These calculated values have been blurred a little, so none is exact

magnesium monoxide, complex of the O vacancy and a Sc dopant on a Mg site / approximate HSE / binding energy E$_{b}$ (neutral pair from neutral constituents, positive if bound) 0.54 eV
elemental silicon, complex of a substitutional Zn dopant and a substitutional Zn dopant / approximate HSE / binding energy E$_{b}$ (E$_{F}$ at midgap, positive if bound) 1.56 eV
4H-carborundum [No. 186], complex of a vanadium dopant on a Si site and a B dopant on a Si site / approximate HSE / binding energy E$_{b}$ ((B$_{Si}$-vanadium$_{Si}$)$^{0}$ formed from B$_{Si}^{-}$ + vanadium$_{Si}^{+}$, positive if bound) 0.15 eV
β-Ga2O3 [C2/m], Be on Ga's site next to Zr on Ga's site / approximate HSE / binding energy E$_{b}$ (Fermi level at the host's own trapped hole's level, positive if bound) -0.32 eV